- Ca3HfZr2N6 (C2/m, No. 12), Al atom occupying a Hf lattice site (Al_{Hf}), in the growth limit that most favours this defect: ML-r2SCAN with HSE06 band edges (remark: further charges may be stable) formation energy with Fermi level at valence band top (charge +1) 3.23 eV